# Estimates from a network trained on simulations for known or invented materials (not first-principles results)

When PbRu2O6 (space group P4_2/mnm, no. 136) is calculated with ML-r2SCAN meta-GGA, the energy of formation is -1.09 eV/atom.
When the fcc Co (100)/As2Se3 (010) contact is calculated with ML-r2SCAN+rVV10 with HSE06 band edges (remark: this method failed a lab check), the electron barrier is 1.33 eV.
We ran ML-r2SCAN+U on BaVF6 (space group P-1, no. 2) and found that its hole mass is 21.7 m_e.
We ran ML-r2SCAN+rVV10 on glassy In25Zr16Si59 (remark: a learned potential made the glass) and found that its Young's modulus is 85 GPa.
We ran an ML model of a learned potential on glassy Al14Ge17As13Sb42Se14 and found that its density is 5.17 g/cm³.
We ran ML-r2SCAN+U on the (011) surface plane of CuFe2Mo3O12 (space group P-1, no. 2) (from the bulk band edges) and found that its ionization energy is 6.01 eV.
We ran ML-HSE06 hybrid DFT on KNa2AgGe3Si (space group Pmn2_1, no. 31) and found that its estimated band gap is 1.09 eV.
When the (011) surface of V2RuGa (space group Immm) is calculated with ML-RPBE, the adsorption energy of N by RPBE is -1.55 eV.
When substitutional manganese on the tellurium site in Tb2Te3 (space group C2/m, no. 12) is calculated with ML-HSE06 hybrid DFT (remark: further charges may be stable; 4f levels left out), the transition level above valence band (+1/0) is 0.59 eV.
We ran ML-r2SCAN meta-GGA on GeSeTe (space group Pc, no. 7) and found that its electronic permittivity by r2SCAN is 8.1.
We ran ML-r2SCAN+U and HSE06 on BaCo2GeO6 (space group Cmcm, no. 63) and found that its static permittivity is 9.3.
When the interface of In0.625Al0.1875Ga0.1875P with In0.4375Al0.4375Ga0.125P (substrate: GaAs(001)) is calculated with ML-HSE06 with spin–orbit coupling (remark: this method failed a lab check), the electron barrier from the first layer into the second is -0.04 eV.
When interstitial Co in BC7O12 (space group C2221) is calculated with an ML model of the study of a defect (r2SCAN, against HSE06's band edges) (remark: further charges may be stable), the defect's formation energy in mid-gap, under the growth that favours it is 2.22 eV.
We ran ML-G0W0 with spin-orbit coupling on Sr2CdNi3Te3S6 (space group Cc, no. 9) and found that its estimated band gap is 0.84 eV.
We ran ML-r2SCAN meta-GGA on a single magnesium impurity atom in Al (space group I4/mmm, no. 139) and found that its heat of solution from its element is 0.28 eV.
When AlP (100) on a GaAs2 (101) [Pnnm] substrate is calculated with ML-r2SCAN+rVV10 with HSE06 band edges, the valence offset (film less substrate) is -1.10 eV.